Properties predicted by machine learning for real and hypothetical materials

When a silicon substitutional on gallium (Si_Ga) in monoclinic InGa2Sb3 in Cc is calculated with ML-r2SCAN+rVV10 with HSE06 band edges (remark: further charges may be stable), the ε(+1/0) − E_v is 0.66 eV.

When SrSc2ZrS6 in R3 is calculated with ML-HSE, the estimated energy gap is 2.68 eV.

We ran ML-r²SCAN on trigonal TiZr13C7 in P3 and found that its rigidity modulus is 75 GPa.

When V3Ir on diamond(111) is calculated with ML-r2SCAN with HSE06 band edges (remark: this method failed a lab check), the n-type SBH is 3.92 eV.

When amorphous Ni47P28B15Hf10 is calculated with ML-r²SCAN (remark: a learned potential made the glass; the modulus is about 15% above a fully relaxed glass's), the Young modulus is 139 GPa.

When Ba2AcPuO6 in P21/c is calculated with ML-r2SCAN+U (remark: without LO-TO splitting), the highest Γ-point phonon frequency is 648 cm-1.

We ran ML-r²SCAN on hexagonal SrAg4In6 in P-6m2 and found that its intraband plasma frequency is 4.88 eV.

When amorphous 65Bi2O3·35B2O3 is calculated with ML-r2SCAN with HSE06's shift (remark: a learned potential made the glass; this method failed a lab check), the estimated Tauc gap is 3.54 eV.

We ran ML-r2SCAN+rVV10 on the Nb5N6 (0001)/Bi4Se3 (0001) interface (remark: this method failed a lab check) and found that its interface separation energy is 1.58 J m-2.

We ran ML-r2SCAN+rVV10 on Ba3InP3 in Pnma and found that its estimated energy gap is 0.89 eV.

We ran ML-r²SCAN on rhombohedral Ta2Mo3Os in R-3m and found that its estimated energy gap is 0.00 eV.

We ran ML-r²SCAN on a crystalline Rh gate on Al2O3 (remark: a learned potential made the glass; this method failed a lab check) and found that its metal gate effective work function is 5.10 eV.